# ML estimates (not first-principles results)

When amorphous Ni57Fe25Si9B9 is calculated with ML-DFT-r2SCAN (remark: a learned potential made the glass), the average bond length d_avg is 2.46 angstrom.
When melt-quenched amorphous ITZO (In:Sn:Zn = 84:12:4) is calculated with ML-r2SCAN+rVV10 (remark: a learned potential made the glass), the average bond length d_avg is 2.15 angstrom.
We ran ML-r2SCAN+rVV10 on melt-quenched amorphous (Si0.69Ge0.31)O2 (remark: a learned potential made the glass) and found that its average bond length d_avg is 1.66 angstrom.
We ran ML-r2SCAN+rVV10 on amorphous Al59Fe41 oxide (remark: a learned potential made the glass) and found that its average bond length d_avg is 1.89 angstrom.
When amorphous In58Ge28Sn14 oxide is calculated with ML-r2SCAN+rVV10 (remark: a learned potential made the glass), the average bond length d_avg is 2.06 angstrom.
When amorphous iron-tantalum-boron-carbon (74 at.% Fe, 5 at.% Ta, 15 at.% B and 6 at.% C) is calculated with ML-DFT-r2SCAN (remark: a learned potential made the glass), the average bond length d_avg is 2.49 angstrom.
When melt-quenched amorphous Zr-doped Ta2O5 (23 cation % Zr) is calculated with ML-r2SCAN+rVV10 (remark: a learned potential made the glass), the average bond length d_avg is 2.00 angstrom.
We ran ML-r2SCAN+rVV10 on melt-quenched amorphous germanium-tellurium-selenium (44 at.% Ge, 20 at.% Te and 36 at.% Se) (remark: a learned potential made the glass) and found that its average bond length d_avg is 2.54 angstrom.
We ran ML-r2SCAN+rVV10 on melt-quenched amorphous Ta-Hf-O (cation ratio Ta:Hf = 61:39) (remark: a learned potential made the glass) and found that its average bond length d_avg is 2.03 angstrom.
When amorphous Sn54Ga32Si14 oxide is calculated with ML-r2SCAN+rVV10 (remark: a learned potential made the glass), the average bond length d_avg is 1.97 angstrom.
We ran ML-r2SCAN+rVV10 on amorphous Al73La27 oxide (remark: a learned potential made the glass) and found that its average bond length d_avg is 2.07 angstrom.
We ran ML-r2SCAN+rVV10 on melt-quenched amorphous Ta-B-O (cation ratio Ta:B = 57:43) (remark: a learned potential made the glass) and found that its average bond length d_avg is 1.79 angstrom.